1. HfTa<sub>5</sub>N<sub>5</sub> (space group C2/m): ML-r2SCAN meta-GGA negative ratio of transverse to axial strain 0.28